La5V4Ni6Hg2H15O8 (P-6m2) by ML-r²SCAN+U => logarithmic derivative of the magnetic moment with respect to volume 0.91
La3Ni8Os (R-3m) by ML-r2SCAN => logarithmic derivative of the magnetic moment with respect to volume 4.34
Y4IrTl3O12 (P-1) by ML-r2SCAN => logarithmic derivative of the magnetic moment with respect to volume 0.19
C8H6I2F2CuN4 (P21/c) by ML-r²SCAN+rVV10 => logarithmic derivative of the magnetic moment with respect to volume 0.04
NCoPdIn (F-43m) by ML-r2SCAN => logarithmic derivative of the magnetic moment with respect to volume 0.86
CaCoPtP2 (P63mc) by ML-r2SCAN => logarithmic derivative of the magnetic moment with respect to volume 1.04
PbNi2S4 (P21/m) by ML-r²SCAN+U => logarithmic derivative of the magnetic moment with respect to volume 1.02
Ti4Mn3Al (P4/mmm) by ML-r2SCAN => logarithmic derivative of the magnetic moment with respect to volume 5.25
NiOsF6 (R-3) by ML-r²SCAN+U => logarithmic derivative of the magnetic moment with respect to volume 0.04
Cu3Rh2Ir3 (Pmmm) by ML-r2SCAN => logarithmic derivative of the magnetic moment with respect to volume 7.70
MgNi2RhC (P4/mmm) by ML-r2SCAN => logarithmic derivative of the magnetic moment with respect to volume 3.37